Estimates for ideal, clean interfaces

ML-estimated r2SCAN+rVV10 run on cubic TaN (100) on top of orthorhombic KO (110) (remark: this method failed a lab check: work of separation) finished: interfacial work of separation = 1.66 J/m^2
ML-estimated r2SCAN+rVV10 run on tetragonal WSi₂ (001) on top of rhombohedral BaSiF₆ (101̄0) (remark: this method failed a lab check: work of separation) finished: interfacial work of separation = 0.37 J/m^2
ML-estimated r2SCAN+rVV10 run on cubic Nb₃Pt (110) on top of rhombohedral SrZrN₂ (101̄4) (remark: this method failed a lab check: work of separation) finished: interfacial work of separation = 2.36 J/m^2
ML-estimated r2SCAN+rVV10 run on I4/mmm In(101) on R-3m KDyS2(10-14) (remark: this method failed a lab check: work of separation) finished: interfacial work of separation = 0.58 J/m^2
ML-estimated r2SCAN+rVV10 run on La(111) on Nb-ended Nb2AlC(0001) (211 MAX structure) (remark: this method has passed no lab check, and failed one on pairs that react) finished: interfacial work of separation = 3.09 J/m^2
ML-estimated r2SCAN+rVV10 run on Fm-3m NbC(100) on P-62m TaN(11-20) finished: interfacial work of separation = 1.28 J/m^2
ML-estimated r2SCAN+rVV10 run on tetragonal MoSi₂ (110) on top of cubic ZnS (100) (remark: this method failed a lab check: work of separation) finished: interfacial work of separation = 1.23 J/m^2
ML-estimated r2SCAN+rVV10 run on orthorhombic Cu₂GeTe₃ (010) on top of orthorhombic FeB (110) finished: interfacial work of separation = 1.29 J/m^2
ML-estimated r2SCAN+rVV10 run on trigonal BeF₂ (101̄1) on top of monoclinic MgV₂O₆ (101̄) finished: interfacial work of separation = 0.87 J/m^2
ML-estimated r2SCAN+rVV10 run on δ-Ni₂Si (100) on top of cubic HfO₂ (110) (remark: this method failed a lab check: work of separation) finished: interfacial work of separation = 1.76 J/m^2
ML-estimated r2SCAN+rVV10 run on I41md NbP(103) on Im-3m K(100) finished: interfacial work of separation = 1.13 J/m^2
ML-estimated r2SCAN+rVV10 run on antiperovskite K₃AuO (110) on top of stannite Cu₂CdGeTe₄ (110) finished: interfacial work of separation = 0.77 J/m^2
ML-estimated r2SCAN+rVV10 run on tetragonal CoSn₂ (101) on top of fcc Au (111) finished: interfacial work of separation = 1.78 J/m^2
ML-estimated r2SCAN+rVV10 run on CoAl (110) in contact with NbSi₂ (112̄1) (remark: this method has passed no lab check, and failed one on pairs that react) finished: interfacial work of separation = 3.63 J/m^2
ML-estimated r2SCAN+rVV10 run on mullite-type Bi₂Al₄O₉ (010) on top of palmierite-type Sr₃V₂O₈ (011̄2) finished: interfacial work of separation = 0.75 J/m^2
ML-estimated r2SCAN+rVV10 run on rhombohedral Pt₃Te₄ (0001) on top of cubic BAs (111)A (remark: this method failed a lab check: work of separation) finished: interfacial work of separation = 0.43 J/m^2
ML-estimated r2SCAN+rVV10 run on P63/m Ti3Se4(10-10) on Fm-3m AgBr(111) (remark: this method failed a lab check: work of separation) finished: interfacial work of separation = 1.06 J/m^2
ML-estimated r2SCAN+rVV10 run on cubic NaCl (110) on top of ilmenite-type CaSnO₃ (101̄4) finished: interfacial work of separation = 0.77 J/m^2
ML-estimated r2SCAN+rVV10 run on A15 Nb₃Au (100) on top of tetragonal Hf₃Te₂ (001) finished: interfacial work of separation = 1.55 J/m^2
ML-estimated r2SCAN+rVV10 run on Fd-3m LaRu2(100) on F-43m GaAs(100) (remark: this method failed a lab check: work of separation) finished: interfacial work of separation = 3.48 J/m^2
ML-estimated r2SCAN+rVV10 run on P212121 As2O5(100) on Fm-3m BaO(100) finished: interfacial work of separation = 1.48 J/m^2
ML-estimated r2SCAN+rVV10 run on orthorhombic Pd₂B (101) on top of orthorhombic CaZrO₃ (100) (remark: this method failed a lab check: work of separation) finished: interfacial work of separation = 1.29 J/m^2
ML-estimated r2SCAN+rVV10 run on fcc Ag (100) on top of body-centered tetragonal In (110) finished: interfacial work of separation = 1.7 J/m^2
ML-estimated r2SCAN+rVV10 run on β-TeO₃ (101̄1) on top of trirutile MgSb₂O₆ (001) finished: interfacial work of separation = 1.89 J/m^2
ML-estimated r2SCAN+rVV10 run on hexagonal NbSe₂ (0001) on top of hexagonal Ti (0001) finished: interfacial work of separation = 3.08 J/m^2
ML-estimated r2SCAN+rVV10 run on P4/mmm TiAl(101) on P213 ZrOS(110) (remark: this method failed a lab check: work of separation) finished: interfacial work of separation = 1.69 J/m^2
ML-estimated r2SCAN+rVV10 run on trigonal Co₂AlSi₂ (011̄1) on top of trigonal Ni₂In₃ (0001) finished: interfacial work of separation = 1.87 J/m^2
ML-estimated r2SCAN+rVV10 run on Chevrel-phase Mo₃Te₄ (112̄0) on top of orthorhombic FeAl₆ (111) finished: interfacial work of separation = 0.84 J/m^2
ML-estimated r2SCAN+rVV10 run on Cr (110) in contact with MoSi₂ (101) (remark: this method has passed no lab check, and failed one on pairs that react) finished: interfacial work of separation = 4.1 J/m^2
ML-estimated r2SCAN+rVV10 run on tetragonal TaAs (103) on top of hexagonal BaAgP (112̄0) (remark: this method failed a lab check: work of separation) finished: interfacial work of separation = 1.25 J/m^2
ML-estimated r2SCAN+rVV10 run on body-centered tetragonal In (101) on top of cubic RuGe (100) (remark: this method failed a lab check: work of separation) finished: interfacial work of separation = 2.12 J/m^2
ML-estimated r2SCAN+rVV10 run on hexagonal WN (101̄0) on top of CsCl-type TlCl (100) (remark: this method failed a lab check: work of separation) finished: interfacial work of separation = 0.42 J/m^2